Estimated by a model fitted to DFT

When a PbTe(100)/Te₂SO₇(010) stack is calculated with ML-predicted r2SCAN+rVV10, the ideal work of separation (W_sep) is 0.2 J m⁻².
When an In(110)/Cr₃C(001) stack is calculated with ML-predicted r2SCAN+rVV10, the ideal work of separation (W_sep) is 3.1 J m⁻².
We ran ML-predicted r2SCAN+rVV10 on a MnTiO₃(01-12)/K₂Te(111) stack and found that its ideal work of separation (W_sep) is 0.5 J m⁻².
When Pmc21 AlInN2(110) [wurtzite (10-10)] on P63/mmc WS2(0001) is calculated with ML-predicted r2SCAN+rVV10, the ideal work of separation (W_sep) is 0.7 J m⁻².
We ran ML-predicted r2SCAN+rVV10 on an IrGe(011)/Sc₂Si₂O₇(010) stack (remark: this method failed a lab check: work of separation) and found that its ideal work of separation (W_sep) is 1 J m⁻².
We ran ML-predicted r2SCAN+rVV10 on a Cu(111)/YCu₅(0001) stack and found that its ideal work of separation (W_sep) is 3.5 J m⁻².
When a NiAl(110)/Ge(111) stack is calculated with ML-predicted r2SCAN+rVV10 (remark: this method failed a lab check: work of separation), the ideal work of separation (W_sep) is 2 J m⁻².
When an ErSb(100)/LaNi₂(110) stack is calculated with ML-predicted r2SCAN+rVV10, the ideal work of separation (W_sep) is 1.9 J m⁻².